# Output of a DFT surrogate for possibly hypothetical materials (not calculations)

1. orthorhombic Ba2PrAlSe5 in Cmc21, #36: ML-r²SCAN+rVV10 hole mass 1.20 m0
2. orthorhombic BaRa2V6O18 in Pna21, #33, O self-interstitial: ML-r²SCAN with HSE06 band edges (remark: further charges may be stable) charge-state transition level (0/+1) referenced to the VBM 1.62 eV
3. In0.6875Ga0.3125As/In0.375Ga0.625As0.9375P0.0625 on GaAs(001): ML-HSE06 + SOC (remark: this method failed a lab check) barrier height for electrons going from In0.6875Ga0.3125As to In0.375Ga0.625As0.9375P0.0625 0.22 eV
4. YNi2 (110) [Fd-3m]/PbZrO3 (001) [Pbam]: ML-r²SCAN+rVV10 with HSE06 band edges (remark: this method failed a lab check) Schottky barrier to the conduction band 0.28 eV